melt-quenched amorphous Hf<sub>0.63</sub>La<sub>0.26</sub>Si<sub>0.11</sub>O<sub>x</sub>
functional: ML-r2SCAN+rVV10
remark: a learned potential made the glass
gravimetric density: 7.80 g/cc

(101) Bi<sub>3</sub>O<sub>4</sub>(NO<sub>3</sub>)<sub>2</sub> surface (space group P2)
functional: ML-r2SCAN meta-GGA
ionisation energy: 6.89 eV

Ge<sub>2</sub>ON<sub>2</sub> (space group Cmc2<sub>1</sub>)
functional: ML-r2SCAN+rVV10
ΔE<sub>f</sub>: -0.69 eV/atom

PmNb16Ni4HgIr2 (space group I4/mmm)
functional: ML-r2SCAN, quasi-harmonic to first order
mean linear thermal expansion coefficient at 300 K from r2SCAN: 7.3 ppm/°C

URb<sub>2</sub>Cl<sub>5</sub>F (space group Cm)
functional: ML-r2SCAN+U
shear modulus G: 6.6 GPa

thoreaulite (SnTa<sub>2</sub>O<sub>6</sub>)
functional: ML-r2SCAN meta-GGA
α<sub>V</sub>/3 at 300 K: 4.7 ppm/°C

KNa<sub>3</sub>Br<sub>4</sub> (space group Cmmm)
functional: ML-r2SCAN+rVV10
effective mass of electrons: 0.34 m0

melt-quenched amorphous Si<sub>0.57</sub>Sc<sub>0.43</sub>O<sub>1.785</sub>
functional: ML-r2SCAN meta-GGA
remark: a learned potential made the glass
energy of formation: -3.21 eV/atom

Zr<sub>2</sub>TaO<sub>6</sub> (space group P4<sub>2</sub>nm)
functional: ML-r2SCAN+U
shear modulus G: 90 GPa

Tl<sub>2</sub>Pb<sub>3</sub>Br<sub>8</sub> (space group C2/m)
functional: ML-r2SCAN+rVV10
ΔE<sub>f</sub>: -0.97 eV/atom

Zr<sub>3</sub>Au on a BP(110) substrate
functional: ML-r2SCAN meta-GGA
specific interface energy γ<sub>i</sub>: 0.13 J m-2

Fm-3m Pt(111) on I4mm BaSrTi2O6(110) [perovskite (100)]
functional: ML-r2SCAN+rVV10 with HSE06 band edges
remark: this method failed a lab check
n-type SBH: 0.70 eV